Estimated by a model fitted to DFT

| crystal | theory | work of separation [J/m^2] |
|---|---|---|
| orthorhombic SrZnO₂(101)/tetragonal HgCdTe₂(001) [zincblende (100)] interface | ML-estimated r2SCAN+rVV10 | 0.6 |